Estimates, from a fitted model

ML-estimated Debye temperature [kelvin]
La3Fe5S12 (lanthanum iron sulfide) is 284
Sr3Y2Cd6As8 (strontium yttrium cadmium arsenide) is 250
TaTi2Pb intermetallic is 214
HfCoW intermetallic is 295
CuPd2Ge (copper palladium germanide) is 260
BaCu2MnS4 is 262
LaSn3N (lanthanum tin nitride) is 203
AgGe3Nd is 276
Cs2Sn3(AsS5)2 is 188
Rb2P5 (rubidium phosphide) is 177
BaFeNiO4 (barium iron nickel oxide) (I4/mmm) is 341
Lu2Ge3P4 is 341
ErCl2 (erbium chloride) is 198
Y2.85Ce0.15Ir intermetallic (Pnma) is 192
Ba2CaCd16 intermetallic is 202
Ba2Sb6Pd9P3 is 220
MnV0.94P0.06Ge2O6 is 467
EuGa8Co4 is 342
Si4Pt15 is 243
YNiPO (P4/nmm) is 372
Ba5Al4Bi5 intermetallic is 168
ScPd2Mg7 intermetallic is 332
K3P2Ag3Se8 is 171
Mn1.66Zn0.75Fe0.02Sn0.25 intermetallic is 357
MnCl3 is 209
Sr0.9Ba0.1Si2 is 368
NiBaS3 (nickel barium sulfide) is 268
CdRh3N (Pm-3m) is 318
Ba2Ca2Ni(SeO)2 is 248
La3MnSn7MoBi is 195
Ca3CoN3 is 432
SmWGe (samarium tungsten germanide) is 257